Estimated by a model fitted to DFT

Calculations on the As–vacancy complex (As_O–V_O) in ferroelectric orthorhombic HfO2 with surrogate HSE06 yield a binding energy Eb for Fermi level at the host's own trapped hole's level (positive = bound) of -2.19 eV.

Calculations on W migration by the vacancy mechanism in SiC (P63mc) (4H, on Si's site, paired with a vacancy of Si, charge +2) with surrogate HSE06 yield a migration barrier of 5.62 eV.

Calculations on the C–Li complex (C_O–Li_Hf) in ZrHfO4 (Pc, monoclinic) (ordered arrangement of the alloy atoms) with ML-HSE06 yield a binding energy Eb for C_O^{2-} + Li_Hf^{3-} -> (C_O–Li_Hf)^{5-} (positive = bound) of -1.41 eV.

Calculations on Hf on Ga's site next to interstitial N in β-Ga2O3 (C2/m) with estimated HSE06 (remark: shallow levels aren't counted) yield a trap level Et − Ev (2+/+) of 1.82 eV.

Calculations on Ag on Ga's site next to Al on Ga's site in zinc-blende GaAs (F-43m) with ML-predicted HSE06 yield a binding energy Eb for Ag_Ga^{2-} + Al_Ga^{0} -> (Ag_Ga–Al_Ga)^{2-} (positive = bound) of 0.01 eV.

With ML-HSE06, we obtain for the Te–F complex (Te_O–F_i) in cubic Y2O3 a binding energy Eb for neutral defects (positive = bound) of 1.58 eV.

Calculations on diffusion of interstitial N in bixbyite In2O3 (charge state -1) with surrogate r2SCAN yield a migration barrier of 1.88 eV.

With ML-estimated HSE06, we obtain for the N–O complex (N_Si–O_Si) in diamond cubic Si a binding energy Eb for N_Si^{0} + O_Si^{+} -> (N_Si–O_Si)^{+} (positive = bound) of 3 eV.

With ML-estimated HSE06, we obtain for Ga on Ge's site next to N on Ge's site in zinc-blende SiGe (F-43m) (an ordered alloy) a binding energy Eb for Ga_Ge^{-} + N_Ge^{0} -> (Ga_Ge–N_Ge)^{-} (positive = bound) of 0.2 eV.

Calculations on the F–S complex (F_O–S_O) in alpha-quartz SiO2 (P3221, trigonal) with surrogate HSE06 yield a binding energy Eb for EF at midgap (positive = bound) of 0.59 eV.

With ML-estimated HSE06, we obtain for Fe on Zr's site next to W on Zr's site in monoclinic ZrO2 (P21/c) a binding energy Eb for Fe_Zr^{2-} + W_Zr^{+} -> (Fe_Zr–W_Zr)^{-} (positive = bound) of 0.59 eV.

Calculations on the C–Li complex (C_O–Li_Sc) in C-type Sc2O3 with ML-estimated HSE06 yield a binding energy Eb for C_O^{4+} + Li_Sc^{2-} -> (C_O–Li_Sc)^{2+} (positive = bound) of 3.88 eV.